Surrogate-model predictions

Formula & Space group & System & Functional & Result \\
\hline
HfZrO4 & Pc & In_Hf substitutional defect as a nearest neighbour of C substituting for O, an ordered alloy & ML-estimated HSE06 & binding energy (positive if they attract) (C_O(+6) + In_Hf(-1) → C_O–In_Hf(+5)) 1.65 eV \\
wurtzite BeO & - & Sb_int^+5 & ML-estimated r2SCAN & hopping barrier for long-range diffusion 4.15 eV \\